Estimates, from a fitted model

Columns: ML-estimated elastic modulus [GPa]; ML-estimated volume modulus [gigapascals]
Gd<sub>0.8</sub>La<sub>1.2</sub>WO<sub>6</sub> | 134 130
Nb<sub>5.52</sub>Ti<sub>2.48</sub>O<sub>0.02</sub> | 88 150
B<sub>2</sub>Cd | 236 150
RhH<sub>2</sub> (rhodium dihydride) | 131 160
Al<sub>2.52</sub>Pt<sub>1.48</sub> | 172 160
Zr<sub>1.2</sub>Nb<sub>0.8</sub>AlC | 255 150
LiAl6 | 83 65
CCa<sub>3</sub> | 27.8 27
Al<sub>0.776</sub>Tl<sub>0.024</sub>Co<sub>6.32</sub>Mo<sub>0.88</sub> | 248 200
Al<sub>2</sub>Nd<sub>2</sub>S<sub>7</sub>Sr | 79 62
Be<sub>0.94</sub>O<sub>0.06</sub> | 286 130
Ti0.8231Ge0.062Cr0.112O0.0018 | 143 120
Si<sub>0.8</sub>P<sub>0.2</sub>C<sub>1.017</sub>Ni<sub>0.015</sub> | 381 190
Fe<sub>0.5</sub>Os<sub>0.5</sub> | 443 300
AsGaSSr (No. 186) | 74 55
Mn<sub>0.08</sub>Fe<sub>1.92</sub>C<sub>0.262</sub>N<sub>0.658</sub> | 200 180